This document contains no calculations or measurements, only machine-learned estimates of what each named method would give. Some random noise has been added.

When Be on Ge's site next to Hf on Ge's site in zinc-blende SiGe (F-43m, an ordered alloy) is treated with surrogate HSE06, the Eb for neutral defects (> 0 is attractive) is 0.43 eV.
At the surrogate r2SCAN+rVV10 level, the relaxed work of separation (cost per unit area of detaching the film, with the impurity on the more favourable face) for the Rh(111)/rutile-type IrO2(110) boundary decorated with 11.7 phosphorus atoms per square nanometre (remark: this method has passed no lab check, and failed one on pairs that react) is about 2.6 J m⁻².
In the surrogate r2SCAN+rVV10 description of a film of Sn(100) on antifluorite-type Li2O(111) with an amount of phosphorus equivalent to 1/2 ML at the interface (remark: this method failed a lab check: a work of adhesion's change between two substrates), the relaxed work of separation (cost per unit area of detaching the film, with the impurity on the more favourable face) is 0.7 J m⁻².
Turning to a layer of CoAl(110) on a substrate of FeB-type ZrSi(111) with a sheet density of 1.1e15 oxygen atoms per cm² sandwiched between them (remark: not checked against measurements), the surrogate r2SCAN interfacial work of separation (both surfaces relaxed, impurity retained by the one that binds it more strongly) amounts to 1.1 J m⁻².
[surrogate HSE06] The interstitial binding energy (relative to the existing neutral cluster and a distant neutral interstitial, positive if bound) for diamond cubic Si containing interstitial chromium attached to a vacancy decorated with two P on adjacent substitutional sites is 3.1 eV.
